{"formula": "amorphous SiO2–HfO2 dielectric stack incorporating a layer of Nb–P–O with cation fractions of 75% Nb and 25% P", "xc": "ML-r²SCAN", "remark": "a learned potential made the glass; this method failed a lab check; the HfO2 is largely crystalline", "threshold-voltage change (ΔV_TH) [V]": -0.325}
{"formula": "C12H8Br2NiN4", "sg": "No. 58", "xc": "ML-r2SCAN+rVV10", "hole effective mass m_h* [m0]": 2.83}
{"formula": "CoZrSi", "sg": "No. 62", "case": "(101) slab", "xc": "ML-r²SCAN", "surface energy [J/m²]": 1.98}
{"formula": "Mg15Si2Ni15", "sg": "No. 10", "xc": "ML-r²SCAN", "unscreened plasma frequency [eV]": 3.95}
{"formula": "glassy Si0.63Sr0.31Mg0.06O0.992N0.425", "xc": "ML-r²SCAN", "remark": "a learned potential made the glass", "E_form [eV per atom]": -2.47}
{"formula": "PdSn on 6H-SiC(0001)", "xc": "ML-r²SCAN", "energy per unit interface area [J/m²]": 1.67}
{"formula": "C2/m TaAs2(20-1) on P-42m AgIn5Se8(001)", "xc": "ML-r2SCAN+rVV10 with HSE06 band edges", "remark": "this method failed a lab check", "Schottky barrier Φ_n [eV]": 0.26}
{"formula": "KTaO3/K0.5Ag0.5NbO3 on LaAlO3(001)", "xc": "an ML model of a dielectric-dependent hybrid with spin–orbit coupling", "remark": "this method failed a lab check", "E_c(K0.5Ag0.5NbO3) - E_c(KTaO3) [eV]": -0.58}
{"formula": "ordered Mg0.5Cd0.5As2", "sg": "No. 14", "xc": "ML-r²SCAN", "heat of formation [eV per atom]": -0.27}
{"formula": "TaN (11-20) (P-6m2) with a cubic NaCl (100) overlayer", "xc": "ML-r2SCAN+rVV10", "remark": "this method failed a lab check", "work of separation per unit area [J/m²]": 0.94}
{"formula": "Eu3Si6Ag3Ru6Au", "sg": "No. 139", "case": "(001) slab", "xc": "ML-r²SCAN", "WF [eV]": 3.69}
{"formula": "Al5Te6", "sg": "C2/m", "xc": "ML-r2SCAN+rVV10, from the Fermi surface", "average plasma frequency ω_p [eV]": 2.99}